crystal; functional; remark; estimated Eg (Tauc) [eV]
non-crystalline (SiO2)0.773(B2O3)0.141(La2O3)0.086; ML-r2SCAN with HSE06's shift; "a learned potential made the glass; this method failed a lab check"; 6.67
amorphous Si24Nb76; ML-r2SCAN with HSE06's shift; "a learned potential made the glass; this method failed a lab check"; 2.93
non-crystalline Ta9Ge30Se61; ML-r2SCAN with HSE06's shift; "a learned potential made the glass; this method failed a lab check"; 1.45
non-crystalline (SnO2)0.485(Ga2O3)0.189(In2O3)0.174(Al2O3)0.152; ML-r2SCAN with HSE06's shift; "a learned potential made the glass; this method failed a lab check"; 2.74
non-crystalline (Al2O3)0.333(SnO2)0.45(B2O3)0.217; ML-r2SCAN with HSE06's shift; "a learned potential made the glass; this method failed a lab check"; 3.86
non-crystalline Si38Te45Se17; ML-r2SCAN with HSE06's shift; "a learned potential made the glass; this method failed a lab check"; 1.45
non-crystalline Ti11As20Te35Se34; ML-r2SCAN with HSE06's shift; "a learned potential made the glass; this method failed a lab check"; 0.97
non-crystalline (GeO2)0.462(ZrO2)0.44(In2O3)0.099; ML-r2SCAN with HSE06's shift; "a learned potential made the glass; this method failed a lab check"; 4.56
amorphous Hf65Mg35 oxide; ML-r2SCAN with HSE06's shift; "a learned potential made the glass; this method failed a lab check"; 5.59
non-crystalline Ta8Ge92; ML-r2SCAN with HSE06's shift; "a learned potential made the glass; this method failed a lab check"; 0.68
non-crystalline Ga39Te30Se31; ML-r2SCAN with HSE06's shift; "a learned potential made the glass; this method failed a lab check"; 1.21
non-crystalline (SiO2)0.663(Al2O3)0.172(MgO)0.11(Y2O3)0.055; ML-r2SCAN with HSE06's shift; "a learned potential made the glass; this method failed a lab check"; 6.49